# Surrogate-model predictions for possibly hypothetical materials (not simulated directly)

Calculations on Mo3Nb on amorphous HfO2 with 2 O/nm² between them with ML-DFT-r2SCAN (remark: a learned potential made the glass) yield a work of adhesion W_ad for rigid separation of 3.00 J/m². Calculations on HfGe on top of AlGaAs2(110) with ML-r²SCAN with HSE06 band edges (remark: this method failed a lab check) yield a Schottky barrier to the conduction band of 0.78 eV. Calculations on a La0.5Bi0.5Al0.25Sc0.75O3/NaNbO3 heterostructure, (001) orientation, at the in-plane lattice constant of SrHfO3 with an ML model of a dielectric-dependent hybrid + SOC (remark: this method failed a lab check) yield a conduction band offset of NaNbO3 with respect to La0.5Bi0.5Al0.25Sc0.75O3 of -1.10 eV. With ML-r²SCAN+rVV10, we obtain for a-Si0.54Ta0.46Ox (remark: a learned potential made the glass) a dens. of 4.70 g cm⁻³. Calculations on a-Si-Y-Al-O-N (cation ratio Si:Y:Al = 67:21:12, N/(N+O) = 0.23) with ML-r²SCAN+rVV10 (remark: a learned potential made the glass) yield a modulus of elasticity of 112 GPa. Calculations on C11H14N2O2 (C2/c) with ML-r²SCAN+rVV10 yield a predicted bandgap of 3.41 eV. Calculations on Be vacancy in BeMgSn2As4 (I-4) (in the growth that favours it most) with ML-r²SCAN with HSE06 band edges (remark: further charges may be stable) yield a formation energy (E_F = E_g/2) of 1.43 eV. With ML-DFT-r2SCAN, we obtain for Rh2Sb on top of SiGe(100) a γ_int of -0.45 J/m². Calculations on SrTa2O6(100) covered by tetragonal GeO2(110) with ML-r²SCAN+rVV10 with HSE06 band edges yield a valence band offset of GeO2 with respect to SrTa2O6 of 0.93 eV. With ML-r²SCAN and r²SCAN+rVV10, we obtain for ordered Cd0.5Zn0.5P2 (P41) an ε_∞ of 8.9. Calculations on GaIn4MgSr4Ba2 (Pmma) with ML-DFT-r2SCAN yield a predicted bandgap of 0.00 eV. Calculations on a GaAs/In0.8125Al0.1875As0.9375P0.0625 heterostructure, (001) orientation, at the in-plane lattice constant of InAs0.5P0.5 with ML-HSE06 + SOC (remark: this method failed a lab check) yield a valence band offset of GaAs with respect to In0.8125Al0.1875As0.9375P0.0625 of 0.36 eV. Calculations on TaPd2 on 4H-SiC(000-1) with ML-r²SCAN with HSE06 band edges (remark: this method failed a lab check) yield a Schottky barrier to the conduction band of 1.24 eV. With ML-r²SCAN+rVV10 with HSE06 band edges, we obtain for LiNbO2(0001) covered by BaZnO2(10-10) a valence band offset of BaZnO2 with respect to LiNbO2 of -2.72 eV. Calculations on Ru on Cu's site in CuGaSe2 (I-42d) with ML-r²SCAN with HSE06 band edges (remark: further charges may be stable) yield a (+/0) level relative to the valence band maximum of 0.66 eV. With ML-DFT-r2SCAN, we obtain for Na3C7H2 (P321) a shear elastic modulus of 56 GPa. Calculations on Zn4As2O9 (Amm2) with ML-DFT-r2SCAN yield an average LTC at 300 K excluding isotope scattering, from r2SCAN Boltzmann transport calculations of 2.39 W m⁻¹ K⁻¹. With ML-r²SCAN+rVV10, we obtain for CaAsSe3 (P21/c) a shear elastic modulus of 16.7 GPa. With ML-DFT-r2SCAN, we obtain for ZrTe3 on top of Si(111), with segregated Zn a γ_int of 0.52 J/m². Calculations on an AlGaSb (Al fraction 0.375)/InAlSb (In fraction 0.0625) heterostructure, (110) orientation, at the in-plane lattice constant of InAs0.8125P0.1875 with ML-HSE06 + SOC (remark: this method failed a lab check) yield a conduction band offset of In0.0625Al0.9375Sb with respect to Al0.375Ga0.625Sb of 0.01 eV. With ML-DFT-r2SCAN, we obtain for V(Co) (q = 0) in SnZnCo2SeS3 (Cm) (Co-rich limit) an energy of formation of 0.88 eV. With ML-DFT-r2SCAN, we obtain for the (112) Zr5C2 surface (C2/c) an E_surf of 2.01 J/m². Calculations on Ga4RhCo2 (P4/mmm) with ML-DFT-r2SCAN yield a ΔH_f of -0.32 eV/atom. Calculations on RhF4 (Fdd2) with ML-DFT-r2SCAN (remark: without LO-TO splitting) yield a maximum zone-center phonon frequency (no LO-TO splitting) of 677 cm^-1.